| Crystal | Theory | Remark | Schottky barrier height for electrons [eV] |
|---|---|---|---|
| TiTe<sub>2</sub> contact to 1L ZrS<sub>2</sub> | ML-r2SCAN+rVV10 with HSE06 band edges | this method failed a lab check | 0.28 |
| graphite contact to 1L ZrS<sub>3</sub> | ML-r2SCAN+rVV10 with HSE06 band edges | this method failed a lab check | 0.16 |
| monolayer MoSi2N4 on Pt3Sn(111) | ML-r2SCAN+rVV10 with HSE06 band edges | this method failed a lab check | 0.95 |
| Au(100) contact to 1L WSSe (Se side down) | ML-r2SCAN+rVV10 with HSE06 band edges | this method failed a lab check | 1.14 |
| Ca<sub>2</sub>N contact to 1L α-In<sub>2</sub>Se<sub>3</sub> (octahedral In down) | ML-r2SCAN+rVV10 with HSE06 band edges | this method failed a lab check | -0.22 |
| monolayer PtS2 on Ir(110) | ML-r2SCAN+rVV10 with HSE06 band edges | this method failed a lab check | 1.27 |
| Au(111) contact to 1L Bi<sub>2</sub>Te<sub>3</sub> | ML-r2SCAN+rVV10 with HSE06 band edges | this method failed a lab check | -0.60 |
| monolayer PtS2 on VSe2 | ML-r2SCAN+rVV10 with HSE06 band edges | this method failed a lab check | 0.94 |
| Cu(100) contact to 1L SnSe<sub>2</sub> | ML-r2SCAN+rVV10 with HSE06 band edges | this method failed a lab check | 0.14 |
| Tl(0001) contact to 1L BiOCl | ML-r2SCAN+rVV10 with HSE06 band edges | this method failed a lab check | -0.42 |
| Y(10-10) contact to 1L h-BN | ML-r2SCAN+rVV10 with HSE06 band edges | this method failed a lab check | 1.41 |
| Ti<sub>2</sub>CCl<sub>2</sub> contact to 1L BiOCl | ML-r2SCAN+rVV10 with HSE06 band edges | this method failed a lab check | 0.04 |
| monolayer α-In2Se3 (tetrahedral In down) on Nb(110) | ML-r2SCAN+rVV10 with HSE06 band edges | this method failed a lab check | 0.49 |
| monolayer Sb2Te3 on Ni(100) | ML-r2SCAN+rVV10 with HSE06 band edges | this method failed a lab check | -0.18 |
| Co(0001) contact to 1L HfSe<sub>2</sub> | ML-r2SCAN+rVV10 with HSE06 band edges | this method failed a lab check | 0.20 |
| Cd(0001) contact to 1L ZrS<sub>2</sub> | ML-r2SCAN+rVV10 with HSE06 band edges | this method failed a lab check | 0.27 |
| monolayer Bi2Se3 on AuAl2(111) | ML-r2SCAN+rVV10 with HSE06 band edges | this method failed a lab check | -0.89 |
| VS<sub>2</sub> contact to 1L GaTe | ML-r2SCAN+rVV10 with HSE06 band edges | this method failed a lab check | 1.61 |
| Sn(101) contact to 1L ZrS<sub>2</sub> | ML-r2SCAN+rVV10 with HSE06 band edges | this method failed a lab check | 0.32 |
| Pb(100) contact to 1L MoSe<sub>2</sub> | ML-r2SCAN+rVV10 with HSE06 band edges | this method failed a lab check | 0.52 |
| Cd(10-10) contact to 1L ZrSe<sub>3</sub> | ML-r2SCAN+rVV10 with HSE06 band edges | this method failed a lab check | 0.36 |
| ZrSiSe contact to 1L PtTe<sub>2</sub> | ML-r2SCAN+rVV10 with HSE06 band edges | this method failed a lab check | 0.92 |
| monolayer ZrNCl on W(111) | ML-r2SCAN+rVV10 with HSE06 band edges | this method failed a lab check | -0.07 |
| PtTe contact to 1L BiOCl | ML-r2SCAN+rVV10 with HSE06 band edges | this method failed a lab check | 0.15 |